# Output of a DFT surrogate

When yttrium scandium oxide (Y3Sc5O12) [Ia-3d, #230] is calculated with ML-HSE06+D3 (remark: without LO-TO splitting), the highest phonon wavenumber at q = 0 (without LO–TO splitting) is 774 1/cm.

When Ba6Ce4ZrAl4O22 [R-3m, #166] is calculated with ML-DFT (r2SCAN) (remark: without LO-TO splitting), the highest phonon wavenumber at q = 0 (without LO–TO splitting) is 811 1/cm.

We ran ML-DFT (r2SCAN) on Cd2C3O8 [P4332, #212] (remark: without LO-TO splitting) and found that its highest phonon wavenumber at q = 0 (without LO–TO splitting) is 1588 1/cm.

We ran ML-r2SCAN+U on KFe(SeO3)2 [R-3] (remark: without LO-TO splitting) and found that its highest phonon wavenumber at q = 0 (without LO–TO splitting) is 854 1/cm.

When intermetallic PdTl [P63/mmc, #194] is calculated with ML-DFT (r2SCAN) (remark: without LO-TO splitting), the highest phonon wavenumber at q = 0 (without LO–TO splitting) is 164 1/cm.

We ran ML-r2SCAN+U on Ba2VFe7As2O16 [Imma, #74] (remark: without LO-TO splitting) and found that its highest phonon wavenumber at q = 0 (without LO–TO splitting) is 766 1/cm.

When Y3Tl3Te2Se4 [P1] is calculated with ML-r2SCAN+rVV10 (remark: without LO-TO splitting), the highest phonon wavenumber at q = 0 (without LO–TO splitting) is 193 1/cm.

We ran ML-DFT (r2SCAN) on SrBi2ZrO6 [R3] (remark: without LO-TO splitting) and found that its highest phonon wavenumber at q = 0 (without LO–TO splitting) is 641 1/cm.